A fitted model's guesses for possibly hypothetical materials (not first-principles results)

BaZn4TiO(PO4)4 in P4212 by ML-r²SCAN → vib. free energy (50 K) 84.2 meV/atom
Ni3Pd2AgIn3 in P-62m by ML-r²SCAN → longitudinal sound velocity vL 4.29 km s⁻¹
Sr3Ca2Nb10V10O55 in R-3m, (11-23) surface by ML-r²SCAN → E − E_VBM of occupied surface states 0.540 eV
KHgTaCl6 in Fm-3m, No. 225 by ML-r²SCAN+rVV10 → hole density-of-states effective mass 5.3 mₑ
BiMnSbO6 in P312 by ML-r²SCAN+U → highest magnetic moment on any atom 2.65 μ_B
NaLa2LiSe4 in Cmcm, No. 63 by ML-HSE06 → estimated Eg (direct) 2.43 eV
Ra4Bi2O9 in P-3m1, No. 164 by ML-r²SCAN → cell volume per atom 19.0 Å³ per atom
Li2MgSnTe3S in Cm, No. 8 by ML-r²SCAN+rVV10 → mass density 4.07 g cm⁻³
TaRhO4 in C2/m, No. 12 by ML-r²SCAN shifted to the HSE06 gap → long-wavelength birefringence 0.142
MnAl4As2N2Se in Imm2, No. 44 by ML-HSE06 → mass density 3.91 g cm⁻³
Na2Ti3I8 in C2/m, No. 12 by ML-r²SCAN+U → 13 component of the elastic stiffness tensor in Voigt notation 10 GPa
ScRh3Zn2 in P-3m1, No. 164 by ML-r²SCAN → figure of merit ρλ along the optimal transport axis 11.3 ×10⁻¹⁶ Ω m²